Neural-network predictions for known or invented materials (not simulated directly).

Within ML-HSE06 with spin–orbit coupling, Cd₀.₉₃₇₅Mg₀.₀₆₂₅S₀.₁₈₇₅Se₀.₆₈₇₅Te₀.₁₂₅/In₀.₈₇₅Ga₀.₁₂₅As, pseudomorphic on Ge(110) is found to have an estimated band gap of Cd₀.₉₃₇₅Mg₀.₀₆₂₅S₀.₁₈₇₅Se₀.₆₈₇₅Te₀.₁₂₅ of 1.24 eV.
Al₀.₆₈₇₅Ga₀.₃₁₂₅As₀.₁₈₇₅Sb₀.₈₁₂₅/AlAs₀.₂₅Sb₀.₇₅, pseudomorphic on InAs(001) was studied in ML-HSE06 with spin–orbit coupling, where its estimated band gap of Al₀.₆₈₇₅Ga₀.₃₁₂₅As₀.₁₈₇₅Sb₀.₈₁₂₅ equals 1.35 eV.
Within ML-HSE06 with spin–orbit coupling, InAs₀.₇₅P₀.₂₅/Al₀.₀₆₂₅Ga₀.₉₃₇₅Sb, pseudomorphic on GaSb(110) is found to have an estimated band gap of InAs₀.₇₅P₀.₂₅ of 0.394 eV.
Within ML-HSE06 with spin–orbit coupling, Al₀.₅₆₂₅Ga₀.₄₃₇₅N/In₀.₁₂₅Al₀.₇₅Ga₀.₁₂₅N, pseudomorphic on GaN(0001) is found to have an estimated band gap of Al₀.₅₆₂₅Ga₀.₄₃₇₅N of 4.20 eV.
Within ML-HSE06 with spin–orbit coupling, Si0.875Sn0.125/Si0.15625Ge0.84375 on Si(001) is found to have an estimated band gap of Si₀.₈₇₅Sn₀.₁₂₅ of 0.61 eV.
Within ML-HSE06 with spin–orbit coupling, In₀.₃₇₅Al₀.₆₂₅Sb/In₀.₅₆₂₅Ga₀.₄₃₇₅Sb, pseudomorphic on AlAs(110) is found to have an estimated band gap of In₀.₃₇₅Al₀.₆₂₅Sb of 0.377 eV.
Within ML-HSE06 with spin–orbit coupling, In₀.₆₂₅Al₀.₃₇₅Sb/In₀.₁₈₇₅Ga₀.₈₁₂₅Sb, pseudomorphic on InSb(110) is found to have an estimated band gap of In₀.₆₂₅Al₀.₃₇₅Sb of 0.446 eV.
In0.8125Ga0.1875As0.75P0.25/In0.375Al0.625P on AlAs0.5P0.5(001) was studied in ML-HSE06 with spin–orbit coupling, where its estimated band gap of In₀.₈₁₂₅Ga₀.₁₈₇₅As₀.₇₅P₀.₂₅ equals 0.70 eV.
Hg₀.₃₇₅Mg₀.₆₂₅Se/Al₀.₀₆₂₅Ga₀.₉₃₇₅Sb, pseudomorphic on InAs(001) was studied in ML-HSE06 with spin–orbit coupling, where its estimated band gap of Hg₀.₃₇₅Mg₀.₆₂₅Se equals 1.65 eV.
Within ML-HSE06 with spin–orbit coupling, In0.5Al0.125Ga0.375As/In0.1875Al0.8125As0.3125Sb0.6875 on GaSb(001) is found to have an estimated band gap of In₀.₅Al₀.₁₂₅Ga₀.₃₇₅As of 0.373 eV.
Within ML-HSE06 with spin–orbit coupling, GaAs₀.₇₅P₀.₂₅/In₀.₇₅Ga₀.₂₅P, pseudomorphic on GaAs(001) is found to have an estimated band gap of GaAs₀.₇₅P₀.₂₅ of 1.50 eV.
In₀.₁₈₇₅Ga₀.₈₁₂₅As/In₀.₁₈₇₅Al₀.₀₆₂₅Ga₀.₇₅As₀.₅Sb₀.₅, pseudomorphic on InP(001) was studied in ML-HSE06 with spin–orbit coupling, where its estimated band gap of In₀.₁₈₇₅Ga₀.₈₁₂₅As equals 0.62 eV.
In₀.₃₁₂₅Ga₀.₆₈₇₅Sb/In₀.₃₇₅Al₀.₆₂₅Sb, pseudomorphic on AlP₀.₁₈₇₅Sb₀.₈₁₂₅(110) was studied in ML-HSE06 with spin–orbit coupling, where its estimated band gap of In₀.₃₁₂₅Ga₀.₆₈₇₅Sb equals 0.370 eV.
Within ML-HSE06 with spin–orbit coupling, Zn₀.₁₈₇₅Cd₀.₈₁₂₅Se/MgS₀.₃₁₂₅Se₀.₆₈₇₅, pseudomorphic on InP(001) is found to have an estimated band gap of Zn₀.₁₈₇₅Cd₀.₈₁₂₅Se of 1.45 eV.
Si0.09375Ge0.90625/Hg0.3125Zn0.6875Se on GaAs(001) was studied in ML-HSE06 with spin–orbit coupling, where its estimated band gap of Si₀.₀₉₃₇₅Ge₀.₉₀₆₂₅ equals 0.79 eV.
Within ML-HSE06 with spin–orbit coupling, In₀.₀₆₂₅Al₀.₃₁₂₅Ga₀.₆₂₅As/MgS₀.₅Te₀.₅, pseudomorphic on GaSb(001) is found to have an estimated band gap of In₀.₀₆₂₅Al₀.₃₁₂₅Ga₀.₆₂₅As of 0.55 eV.
Within ML-HSE06 with spin–orbit coupling, In₀.₃₇₅Al₀.₆₂₅P/Hg₀.₅₆₂₅Cd₀.₄₃₇₅S, pseudomorphic on GaAs(110) is found to have an estimated band gap of In₀.₃₇₅Al₀.₆₂₅P of 2.20 eV.
Si0.71875Ge0.28125/Si0.75Ge0.15625Sn0.09375 on Ge(001) was studied in ML-HSE06 with spin–orbit coupling, where its estimated band gap of Si₀.₇₁₈₇₅Ge₀.₂₈₁₂₅ equals 0.56 eV.
In₀.₁₂₅Al₀.₅₆₂₅Ga₀.₃₁₂₅P/GaAs₀.₈₁₂₅Sb₀.₁₈₇₅, pseudomorphic on GaAs(001) was studied in ML-HSE06 with spin–orbit coupling, where its estimated band gap of In₀.₁₂₅Al₀.₅₆₂₅Ga₀.₃₁₂₅P equals 1.92 eV.
Within ML-HSE06 with spin–orbit coupling, Al₀.₃₁₂₅Ga₀.₆₈₇₅As/Cd₀.₂₅Mg₀.₇₅S₀.₇₅Se₀.₂₅, pseudomorphic on Al₀.₃₁₂₅Ga₀.₆₈₇₅As(001) is found to have an estimated band gap of Al₀.₃₁₂₅Ga₀.₆₈₇₅As of 1.74 eV.
In0.375Ga0.625As/Al0.8125Ga0.1875As0.625P0.375 on AlAs(001) was studied in ML-HSE06 with spin–orbit coupling, where its estimated band gap of In₀.₃₇₅Ga₀.₆₂₅As equals 0.81 eV.
Within ML-HSE06 with spin–orbit coupling, In₀.₆₂₅Ga₀.₃₇₅P₀.₁₈₇₅Sb₀.₈₁₂₅/Zn₀.₃₁₂₅Cd₀.₆₈₇₅Se₀.₉₃₇₅Te₀.₀₆₂₅, pseudomorphic on In₀.₂₅Al₀.₇₅Sb(001) is found to have an estimated band gap of In₀.₆₂₅Ga₀.₃₇₅P₀.₁₈₇₅Sb₀.₈₁₂₅ of 0.205 eV.
In₀.₅₆₂₅Ga₀.₄₃₇₅As₀.₅P₀.₅/AlAs₀.₈₇₅Sb₀.₁₂₅, pseudomorphic on In₀.₁₂₅Al₀.₈₇₅Sb(001) was studied in ML-HSE06 with spin–orbit coupling, where its estimated band gap of In₀.₅₆₂₅Ga₀.₄₃₇₅As₀.₅P₀.₅ equals 0.308 eV.
In₀.₈₁₂₅Ga₀.₁₈₇₅As/Hg₀.₀₆₂₅Zn₀.₉₃₇₅S₀.₆₈₇₅Te₀.₃₁₂₅, pseudomorphic on Hg₀.₆₈₇₅Zn₀.₃₁₂₅S(001) was studied in ML-HSE06 with spin–orbit coupling, where its estimated band gap of In₀.₈₁₂₅Ga₀.₁₈₇₅As equals 0.433 eV.